Rough figures, taken from calculations and perturbed at random

o-hafnium oxide in Pca2$_{1}$, orthorhombic, nearest-neighbor $\mathrm{Si_{Hf}}$–$\mathrm{Ti_{Hf}}$ pair
functional: approximate HSE06
binding energy (positive if they attract) (Si_Hf(-1) + Ti_Hf(-1) → Si_Hf–Ti_Hf(-2)): 0.01 eV

alpha-Al2O3 in R-3c, N on O's site next to Zn on Al's site
functional: approximate HSE06
transition level above valence band (-1/-2): 3.49 eV